WRhPt (Imm2) by ML-r²SCAN => predicted band gap 0.00 eV
SrMg4Ni2 (P4_2/mnm) by ML-r²SCAN => shear modulus 24.2 GPa
Rh (Fm-3m), dilute Ag solute by ML-r²SCAN => heat of solution from its element 1.13 eV
amorphous Si–La–Al–O (19.5 at.% Si, 11.2 at.% La, 5.4 at.% Al and 63.9 at.% O) by ML-r²SCAN (remark: a learned potential made the glass) => formation energy -3.23 eV/atom
ThIr3 (Pm-3m), (110) surface by ML-r²SCAN => surface energy 2.02 J/m2
CdIrO3 (Cmcm) by ML-r²SCAN => bulk modulus 198 GPa
HgZnTe2 (Pmc2_1) by ML-r2SCAN and r2SCAN+rVV10 => static dielectric constant 14.5
Li2CuSbSe4 (I-42m) by ML-r²SCAN => formation energy -0.65 eV/atom
AgTi5Te10 (P-1) by ML-r2SCAN+rVV10 => predicted band gap 0.00 eV
Cc Cu2SiSe3(010) on P63mc CdSe(11-20) by ML-r2SCAN+rVV10 with HSE06 band edges => valence offset (film less substrate) 0.86 eV
Mo(Ti) alloy at 850 K by ML-r²SCAN => free energy of segregation to grain boundaries -0.10 eV
amorphous GeAsTeSe (atomic ratio Ge:As:Te:Se = 11:21:49:19) by ML-r2SCAN with HSE06's shift (remark: a learned potential made the glass; this method failed a lab check) => predicted Tauc gap 0.84 eV
K2TlInGa2I8 (C2/c) by ML-r2SCAN+rVV10 => hole mass 1.14 m_e
amorphous GaGeTeSe (atomic ratio Ga:Ge:Te:Se = 9:7:65:19) by an ML model of a learned potential => density 5.28 g/cm³
AlN(10-10) deposited on Bi2Te2Se(0001) by ML-r2SCAN+rVV10 with HSE06 band edges => valence offset (film less substrate) -1.14 eV
amorphous SiO2 with a crystalline MgNb overlayer by ML-r²SCAN (remark: a learned potential made the glass) => unrelaxed work of separation 1.83 J/m²
Mg2Au (I4/mcm), (211) surface by ML-r²SCAN => work function 3.87 eV
ScTi4N6(001) (Cmcm) by ML-r²SCAN => surface energy 1.82 J/m2
Mg2SiO4 (Fd-3m) by ML-HSE (remark: without LO-TO splitting) => highest zone-center phonon 899 cm-1
amorphous GeAsTeSeS (atomic ratio Ge:As:Te:Se:S = 19:13:4:16:48) by ML-r2SCAN+D3 (remark: a learned potential made the glass) => formation energy -0.15 eV/atom
LiCuCO3 (P2_1/c), substitutional silver on the copper site (AgCu) by ML-HSE (remark: further charges may be stable) => transition level above valence band (+1/0) 0.36 eV
Sc2Mg3Zn2 (C2/m) by ML-r²SCAN => shear modulus 29.7 GPa
Ca4Se3O (Pm-3m) by ML-r2SCAN+rVV10 => shear modulus 42.2 GPa
AgVO3·H2O (Pnma), substitutional phosphorus on the oxygen site (P(O)) by ML-DD-RSH-CAM (remark: further charges may be stable) => transition level above valence band (+1/0) 2.20 eV